Output of a DFT surrogate:

With ML-r2SCAN+rVV10, we obtain for Pm-3m RbCaF3(100) on P63/mmc BaAgP(10-10) (remark: this method failed a lab check) a work of separation of 0.53 J/m².
With an ML model of a dielectric-dependent hybrid + SOC, we obtain for the β-Ga2O3/β-In0.5Ga1.5O3 heterojunction, coherently strained to (−201)-oriented β-Al0.75In0.5Ga0.75O3 (remark: this method failed a lab check) a hole barrier from the first layer into the second of -0.22 eV.
Calculations on amorphous Si12S44Se44 with ML-r2SCAN+rVV10 (remark: a learned potential made the glass) yield a density of 2.96 g/cm³.
Calculations on Br7 Nb3 [Cmce] with ML-r²SCAN yield a formation energy of -1.10 eV per atom.
With ML-r2SCAN+rVV10, we obtain for non-crystalline B-H-Si (21 at.% H and 18 at.% Si, balance B, ρ = 1.886 g/cm³) (remark: a learned potential made the glass) a Young's modulus of 119 GPa.
With an ML model of a dielectric-dependent hybrid + SOC, we obtain for the NaTa0.75Sb0.25O3/BaTiO3 heterojunction, coherently strained to (001)-oriented SrHfO3 (remark: this method failed a lab check) an electron barrier from the first layer into the second of -0.49 eV.
With ML-r2SCAN, quasi-harmonic to first order, we obtain for Ag2HPO4 [P3112] a mean linear thermal expansion at 300 K by r2SCAN of 13.5 10⁻⁶/K.
Calculations on the CaS (100)/SrF2 (111) heterojunction with ML-r2SCAN+rVV10 with HSE06 band edges yield a valence offset (film less substrate) of 4.61 eV.
With ML-r²SCAN, we obtain for Br2 Ca3 In2 O5 [I4/mmm] a static dielectric constant of 18.8.
Calculations on amorphous Al25Se75 with ML-r2SCAN+D3 (remark: a learned potential made the glass) yield a formation energy of -0.42 eV/atom.
With ML-r²SCAN, we obtain for Ir1 Ru6 Sc2 [P6/mmm] a plasma frequency of 4.41 eV.
With ML-r²SCAN, we obtain for HfNi on an a-ZrO2 substrate (remark: a learned potential made the glass) a unrelaxed work of separation of 3.81 J/m².
Calculations on a (102)-oriented surface of Fe1 Si1 W1 [P-4m2] with ML-DFT-LDA yield a work function of 4.94 eV.
With ML-HSE06+D3, we obtain for Si5 Te6 [R-3m] a formation energy of 0.11 eV per atom.
With ML-HSE, we obtain for a Na self-interstitial in Bi1 Na1 O2 [R-3m] (remark: further charges may be stable) a transition level above valence band (+1/0) of 2.25 eV.
With ML-r2SCAN+rVV10, we obtain for S7 Se4 Ti3 Tm5 [Pmmm] a formation energy of -2.00 eV per atom.
Calculations on the CdCl2 (0001)/CaPtO3 (010) heterojunction with ML-r2SCAN+rVV10 with HSE06 band edges yield a valence offset (film less substrate) of -3.67 eV.
Calculations on In1 Pb5 S4 [I4/mmm] with ML-GGA-PBEsol yield a formation energy of -0.41 eV per atom.
Calculations on the AlAs/In0.8125Ga0.1875As heterojunction, coherently strained to (001)-oriented In0.25Ga0.75As with ML-HSE06 + SOC (remark: this method failed a lab check) yield a hole barrier from the first layer into the second of -0.68 eV.
With ML-r²SCAN, we obtain for the (133) surface of MgSi2S5 [Cmce] a surface energy of 0.16 J/m².
Calculations on a-In0.78Ga0.15Zr0.07 with ML-r2SCAN+rVV10 (remark: a learned potential made the glass) yield a density of 6.61 g/cm³.
Calculations on interstitial H in Pd1 Se1 Si1 [Pca21] with an ML model of the study of a defect (r2SCAN+rVV10, against HSE06's band edges) (remark: further charges may be stable) yield a defect's formation energy in mid-gap, under the growth that favours it of 1.21 eV.
With ML-r2SCAN+rVV10, we obtain for non-crystalline SiGeLiOxNy (Si:Ge:Li = 49:37:14, O:N = 75:25) (remark: a learned potential made the glass) a Young's modulus of 89 GPa.
With ML-r²SCAN, we obtain for a neutral Se vacancy in Ag2Al2Te3Se [C2] (Se-rich) a formation energy of 2.87 eV.